Properties predicted by machine learning for materials that may not exist:

SnBaAg₂Te₄ (Pmn2₁, orthorhombic) by ML-r²SCAN + spin-orbit coupling -> conduction-band spin-splitting constant α 0.307 eV Å
Sn₃Y₂Na₆F₂₄ (P4₂/mnm, tetragonal) by ML-r²SCAN + spin-orbit coupling -> conduction-band spin-splitting constant α 0.000 eV Å
Bi₆Ra₈O₁₇ (C2/m, monoclinic) by ML-r²SCAN + spin-orbit coupling -> conduction-band spin-splitting constant α 0.000 eV Å
Na2W(CO3)2 (C2/m) by ML-r²SCAN + spin-orbit coupling -> conduction-band spin-splitting constant α 0.000 eV Å